Surrogate-model predictions

When the barium-vacancy pair (Ba_{Hf}–V_{Hf}) in monoclinic hafnium oxide (P2₁/c) is calculated with ML-estimated HSE06, the complex binding energy (energy cost of separating the pair) for (Ba_{Hf}–V_{Hf})⁻⁴ formed from Ba_{Hf}⁻² + V_{Hf}⁻² is 1.51 eV.
When the manganese-gallium pair (Mn_{Ga}–Gaᵢ) in beta-gallium oxide (C2/m) is calculated with ML-predicted HSE06, the complex binding energy (energy cost of separating the pair) for (Mn_{Ga}–Gaᵢ)⁺⁴ formed from Mn_{Ga}⁺¹ + Gaᵢ⁺³ is -0.59 eV.
When the tin-fluorine pair (Sn_{Ge}–Fᵢ) in germanium is calculated with estimated HSE06, the complex binding energy (energy cost of separating the pair) for (Sn_{Ge}–Fᵢ)⁻¹ formed from Sn_{Ge}⁰ + Fᵢ⁻¹ is -0.01 eV.
When the bismuth-carbon pair (Bi_{Si}–Cᵢ) in 4H-silicon carbide is calculated with estimated HSE06, the complex binding energy (energy cost of separating the pair) for (Bi_{Si}–Cᵢ)⁻¹ formed from Bi_{Si}⁻¹ + Cᵢ⁰ is 1.3 eV.
We ran surrogate HSE06 on Te on As's site next to interstitial Be in zinc-blende GaAs (F-43m) and found that its complex binding energy (energy cost of separating the pair) for neutral pair from neutral constituents is 0.27 eV.
We ran surrogate HSE06 on the oxygen-vacancy pair (O_{As}–V_{As}) in c-boron arsenide and found that its complex binding energy (energy cost of separating the pair) for (O_{As}–V_{As})⁺² formed from O_{As}⁺¹ + V_{As}⁺¹ is 0.18 eV.
We ran estimated HSE06 on Ca on Zr's site next to W on Zr's site in monoclinic ZrO2 (P21/c) and found that its complex binding energy (energy cost of separating the pair) for EF = Ev + Eg/2 is 1.1 eV.
When the molybdenum-sulfur pair (Mo_{In}–S_{O}) in c-indium oxide is calculated with surrogate HSE06, the complex binding energy (energy cost of separating the pair) for EF = Ev + Eg/2 is -0.42 eV.
When the phosphorus-vacancy pair (P_{Zn}–V_{S}) in zinc-blende ZnS is calculated with ML-HSE06, the complex binding energy (energy cost of separating the pair) for neutral pair from neutral constituents is 1.12 eV.
We ran ML-estimated HSE06 on the beryllium-vacancy pair (Be_{Al}–V_{Al}) in sapphire (alumina) and found that its complex binding energy (energy cost of separating the pair) for neutral pair from neutral constituents is 1.04 eV.
We ran estimated HSE06 on the sulfur-titanium pair (S_{Te}–Ti_{Zn}) in zinc telluride and found that its complex binding energy (energy cost of separating the pair) for neutral pair from neutral constituents is 0.35 eV.
We ran ML-estimated HSE06 on the beryllium-fluorine pair (Beᵢ–Fᵢ) in carbon (Fd3̄m) and found that its complex binding energy (energy cost of separating the pair) for p-type limit, EF = Ev is 1.92 eV.
We ran ML-predicted HSE06 on P on O's site next to Re on Zr's site in HfZrO4 (Pc) (an ordered alloy) and found that its complex binding energy (energy cost of separating the pair) for (P_{O}–Re_{Zr})⁺² formed from P_{O}⁻¹ + Re_{Zr}⁺³ is 1.94 eV.
When the gallium-nitrogen pair (Ga_{In}–N_{As}) in CuAu-type In₀.₅Ga₀.₅As (atomically ordered alloy) is calculated with ML-estimated HSE06, the complex binding energy (energy cost of separating the pair) for n-type limit, EF = Ec is -0.14 eV.
We ran estimated HSE06 on the chromium-manganese pair (Crᵢ–Mnᵢ) in silicon and found that its complex binding energy (energy cost of separating the pair) for neutral pair from neutral constituents is 0.93 eV.
We ran estimated HSE06 on S on O's site next to interstitial H in rutile SnO2 (P42/mnm) and found that its complex binding energy (energy cost of separating the pair) for (S_{O}–Hᵢ)⁺¹ formed from S_{O}⁰ + Hᵢ⁺¹ is 0.16 eV.
When F on O's site next to S on O's site in α-quartz SiO2 (P3221) is calculated with estimated HSE06, the complex binding energy (energy cost of separating the pair) for neutral pair from neutral constituents is 0.53 eV.
When the cadmium-lithium pair (Cd_{Be}–Liᵢ) in wurtzite beryllium oxide (P6₃mc) is calculated with ML-estimated HSE06, the complex binding energy (energy cost of separating the pair) for (Cd_{Be}–Liᵢ)⁺¹ formed from Cd_{Be}⁰ + Liᵢ⁺¹ is 0.15 eV.
When the carbon-fluorine pair (C_{O}–Fᵢ) in anatase titanium dioxide is calculated with estimated HSE06, the complex binding energy (energy cost of separating the pair) for EF = Ev + Eg/2 is 0.26 eV.
We ran surrogate HSE06 on the arsenic-silicon pair (As_{N}–Si_{N}) in aluminum nitride and found that its complex binding energy (energy cost of separating the pair) for (As_{N}–Si_{N})⁺¹ formed from As_{N}⁰ + Si_{N}⁺¹ is 1.1 eV.
When S on O's site next to a vacancy of Ti in tetragonal SrTiO3 (I4/mcm) is calculated with ML-predicted HSE06, the complex binding energy (energy cost of separating the pair) for EF = Ev + Eg/2 is 1.73 eV.
When the hafnium-tantalum pair (Hf_{Si}–Ta_{Si}) in hafnium silicate (I4₁/amd) is calculated with surrogate HSE06, the complex binding energy (energy cost of separating the pair) for neutral pair from neutral constituents is 0.31 eV.
When the magnesium-yttrium pair (Mg_{Zn}–Y_{In}) in IGZO (P2/m) (atomically ordered alloy) is calculated with ML-estimated HSE06, the complex binding energy (energy cost of separating the pair) for n-type limit, EF = Ec is 0.02 eV.
We ran surrogate HSE06 on a silicon atom occupying a gallium lattice site adjacent to a vanadium interstitial in gallium nitride and found that its complex binding energy (energy cost of separating the pair) for EF = Ev + Eg/2 is -0.86 eV.